Approximate values from a learned model for materials that may not exist (not first-principles results).

Crystal, Symmetry, System, Functional, Remark, Result
InGa₃S₄, "P2₁/m, monoclinic", calculated at 300 K, ML-r2SCAN+rVV10, -, monoisotopic lattice thermal conductivity 8.4 W/(m K)
Y2S3, R-3c, -, ML-r2SCAN, -, r2SCAN electronic dielectric constant 5.60
"Al₀.₉₃₇₅Ga₀.₀₆₂₅As₀.₉₃₇₅Sb₀.₀₆₂₅/Al₀.₃₇₅Ga₀.₆₂₅As heterojunction, (110) orientation, at the in-plane lattice constant of InP", -, -, ML-HSE06+SOC, this method failed a lab check, valence band step from the second layer to the first layer -0.22 eV
a-Si₀.₆Ti₀.₁₈Mg₀.₁₄Sc₀.₀₈O₁.₈₂, -, -, ML-r2SCAN, a learned potential made the glass, per-atom formation energy -3.00 eV per atom
amorphous Sn83In17 oxide, -, -, ML-r2SCAN+rVV10, a learned potential made the glass, Young's modulus (Y) 126 GPa
RbSi₂O₄(OH), "Pna2₁, orthorhombic", -, ML-r2SCAN, -, average electron effective mass 0.49 m_e
amorphous Hf62Ti38 oxide, -, -, ML-r2SCAN+rVV10, a learned potential made the glass, gravimetric density 7.53 g cm⁻³
I4/mcm Ta2Si(101) on C2/c MgGeO3(110), -, -, ML-r2SCAN+rVV10 with HSE06 band edges, this method failed a lab check, barrier height ΦBn 0.35 eV
Sr3ScFeO6, R-3c, -, ML-r2SCAN, -, average electron effective mass 16.4 m_e
zirconium, "P6₃/mmc, hexagonal", dilute limit of Se doping, ML-r2SCAN, -, solution energy E_sol (elemental solute reference) -1.16 eV
Cs₂ZnHfS₄, "Fddd, orthorhombic", -, ML-DD-r2SCANH with spin-orbit coupling, -, estimated band gap 5.30 eV
ScZrNi, Pnma, (001) surface, ML-r2SCAN, -, surface energy 1.71 J m⁻²
"a-AlSiOxNy (Al:Si = 58:42, O:N = 83:17)", -, -, ML-r2SCAN+rVV10, a learned potential made the glass, Young's modulus (Y) 137 GPa
Ti₄AgAu, "P4/mmm, tetragonal", -, ML-r2SCAN, -, free-carrier plasma frequency 3.38 eV
LaMg2TaN4, Pmn21, (100) surface, ML-r2SCAN, -, surface energy 1.27 J m⁻²
amorphous As25Se23Al11S41, -, -, ML-r2SCAN+D3, a learned potential made the glass, per-atom formation energy -0.26 eV per atom
Cs₂Sc₂PaTe₆, "C2/m, monoclinic", "(001) slab, from the bulk band edges", ML-r2SCAN, -, E_vac − E_VBM 1.72 eV
BaLa₂GdO₅, "I4̄2m, tetragonal", -, ML-r2SCAN, -, electrical resistivity at 300 K 84 μΩ·cm
a-Si₀.₅₂Mg₀.₄₈O₁.₅₂, -, -, ML-r2SCAN, a learned potential made the glass, estimated electronic gap counting tail states 4.27 eV
Sb₂SSe₂, "Pbcm, orthorhombic", -, ML-r2SCAN, -, r2SCAN electronic dielectric constant 13.3
Y2Fe12N7, P42/mcm, -, ML-r2SCAN+rVV10, -, estimated band gap 0.00 eV
cubic YPt₃(110) on hexagonal lead iodide (0001) [4H polytype], -, -, ML-r2SCAN+rVV10, this method failed a lab check, ideal work of separation (W_sep) 0.94 J m⁻²
Dy₃PdPt₃Au₂, "R3̄m, rhombohedral", (0001) slab, ML-RPBE, -, DFT-RPBE adsorption energy E_ads of S -1.32 eV
ZnGa4As4Te, R3m, C on As's site, ML-r2SCAN with HSE06 band edges, further charges may be stable, acceptor ionization energy (-/0) 0.04 eV
SrMg₂In₄Ga, "R3̄m, rhombohedral", -, ML-r2SCAN, -, estimated band gap 0.00 eV
LiKS, "Fddd, orthorhombic", "(010) slab, from the bulk band edges", ML-r2SCAN, -, E_vac − E_VBM 4.15 eV
amorphous hafnium silicate with a CuNb overlayer, -, -, ML-r2SCAN, a learned potential made the glass, ideal work of separation with unrelaxed surfaces 1.04 J m⁻²
β-Al1.5Sc0.5O3/β-Al0.75In0.5Ga0.75O3 on β-Al0.75Ga1.25O3(010), -, -, an ML model of a dielectric-dependent hybrid+SOC, this method failed a lab check, conduction band step from the first layer to the second layer -2.01 eV
amorphous Ta₀.₇₃B₀.₂₇ alloy, -, -, ML-r2SCAN, a learned potential made the glass, energy of formation ΔEf -0.15 eV per atom
NaTi(HF₂)F₄, "P1̄, triclinic", -, ML-r2SCAN, -, E_f -3.11 eV per atom
K₃Cs₃SrI₈, "R3̄m, rhombohedral", -, ML-HSE06, -, estimated band gap 4.90 eV
Be3Zn4Si7WN16, I-4, Pt on Be's site, ML-r2SCAN with HSE06 band edges, further charges may be stable, acceptor ionization energy (-/0) 2.54 eV